Neural-network predictions for materials that may not exist (not first-principles results).

NdInVN3 (P2_1/c) was studied in ML-r2SCAN, where its bulk modulus equals 123 GPa.

BaSrLu8O12 (Fmmm) was studied in ML-r2SCAN, where its bulk modulus equals 133 GPa.

Sc2VO3 (Immm) was studied in ML-r2SCAN, where its bulk modulus equals 181 GPa.

Cu8Ti15WO40 (P1) was studied in ML-PBEsol, where its bulk modulus equals 155 GPa.

Within ML-r2SCAN+rVV10, CaYZnSbTe2 (R-3m) is found to have a bulk modulus of 31.7 GPa.

Within ML-r2SCAN, LiBaAs (P-3m1) is found to have a bulk modulus of 35.7 GPa.

Within ML-r2SCAN, Ca4Ta2Au (R-3m) is found to have a bulk modulus of 34.6 GPa.

BeIn2S4 (I-42m) was studied in ML-r2SCAN, where its bulk modulus equals 43.9 GPa.